{"compound": "Hg₂SiSe₄", "space_group": "I4̄2m", "method": "ML-DFT (r2SCAN)", "electronic part of the relative permittivity at the r²SCAN level": 7.8}
{"compound": "ordered Al₀.₂₅In₀.₇₅Te₄P(210) surface", "space_group": "P4̄2c", "method": "ML-r²SCAN+rVV10", "surface energy γ [J/m²]": 0.3}